These calculated values have been blurred a little, so none is exact

Q: What does approximate HSE06 hybrid DFT give for Ti on Hf's site next to interstitial O in monoclinic HfO2 in P21/c?
A: The binding energy (positive if they attract) (Ti_Hf(-1) + O_i(-2) → Ti_Hf–O_i(-3)) is -0.19 eV.